# Estimates from a network trained on simulations for known or invented materials (not first-principles results)

With ML-r²SCAN+rVV10 with HSE06 band edges, we obtain for a cubic LaPt2(111)/cubic indium phosphide (100) Schottky contact (remark: this method failed a lab check) an n-type Schottky barrier height of 0.29 eV.
Calculations on tantalum titanium bismuth oxide glass (Ti/(Ta+Ti+Bi) = 0.24, Bi/(Ta+Ti+Bi) = 0.06) with ML-DFT (r2SCAN) (remark: a learned potential made the glass) yield a zero-frequency dielectric constant of 21.8.
With ML-r²SCAN+rVV10, we obtain for Cu2Po2USe4 in No. 12 a ΔHf of -0.54 eV atom⁻¹.
Calculations on a neutral As vacancy in Ti2MnAs in P63/mmc (As-rich) with ML-DFT (r2SCAN) yield an E_f of 3.89 eV.
With ML-r²SCAN and r²SCAN+rVV10, we obtain for Li3TlCl6 in P-31c a high-frequency relative permittivity of 3.32.
Calculations on tin diselenide monolayer on a PdBi2 electrode with ML-r²SCAN+rVV10 with HSE06 band edges (remark: this method failed a lab check) yield an n-type Schottky barrier height of 0.08 eV.
With ML-r²SCAN+U, we obtain for Co2FeSbO6 in No. 146 a G-modulus of 77 GPa.
With ML-r²SCAN+rVV10 with HSE06 band edges, we obtain for P-3m1 La2O3(0001) on I-42d AgGaS2(101) a ΔEv (La2O3 relative to AgGaS2) of -1.21 eV.
With ML-DFT (r2SCAN), we obtain for CaCuScTe3 in No. 11 an εs of 19.0.
Calculations on Ca2RuIrO6 in C2/m with ML-hybrid DFT (HSE06) yield a predicted energy gap of 0.88 eV.
Calculations on Sn-doped Au at 850 K with ML-DFT (r2SCAN) yield a GB segregation free energy of -0.32 eV.
With ML-DFT (r2SCAN), we obtain for alumina with a Pt3Re overlayer, with 4.5 interfacial O atoms per nm² (remark: a learned potential made the glass) an ideal work of separation with unrelaxed surfaces of 1.96 J/m^2.
Calculations on a neutral N monovacancy in AcTh2GeN5 in No. 15 (N-rich chemical potentials) with ML-DFT (r2SCAN) yield an E_f of 2.37 eV.
With ML-DFT (r2SCAN), we obtain for the S–Te exchange defect in ordered MgTe0.5S0.5 in No. 166 (charge: 0) an energy cost of swapping two nearby atoms of -0.14 eV.
With ML-DFT (r2SCAN), we obtain for Se-S-Y glass (5 at.% S and 3 at.% Y, balance Se) (remark: a learned potential made the glass) a zero-frequency dielectric constant of 8.4.
Calculations on AgPO2F2 in No. 15 with ML-DFT (r2SCAN) yield a G-modulus of 7.3 GPa.
Calculations on monolayer ZrSe3 on Al(100) with ML-r²SCAN+rVV10 yield a work of separation without relaxation of 1.03 J/m^2.
With ML-r²SCAN with HSE06 band edges, we obtain for P at the S position in magnesium scandium sulfide (MgSc2S4) in No. 63 (under the most favorable growth conditions for the defect) (remark: further charges may be stable) a formation energy for EF in the middle of the band gap of 1.47 eV.
Calculations on ZnWSe2 in No. 160 with ML-r²SCAN+rVV10 yield a predicted energy gap of 0.39 eV.
Calculations on HgRh2Se4 in No. 227 with ML-hybrid DFT (HSE06) yield a predicted energy gap of 0.92 eV.
Calculations on tin disulfide monolayer on a zinc(10-10) electrode with ML-r²SCAN+rVV10 with HSE06 band edges (remark: this method failed a lab check) yield an n-type Schottky barrier height of 0.18 eV.
Calculations on the β-Al0.25In0.25Ga1.5O3–β-(In0.125Ga0.875)2O3 heterointerface, coherently strained to (001)-oriented β-AlIn0.5Ga0.5O3 with an ML model of a dielectric-dependent hybrid + spin-orbit coupling (remark: this method failed a lab check) yield a ΔEv (β-Al0.25In0.25Ga1.5O3 relative to β-In0.25Ga1.75O3) of 0.03 eV.
Calculations on MgNi2RuC in No. 123 with ML-DFT (r2SCAN) (remark: without LO-TO splitting) yield a highest optical phonon frequency at Γ of 657 cm⁻¹.
With ML-DFT (r2SCAN), we obtain for amorphous Si–Ti–La–O (29 at.% Si, 2.7 at.% Ti, 2 at.% La and 66.3 at.% O) (remark: a learned potential made the glass) a predicted band gap including tail states of 3.80 eV.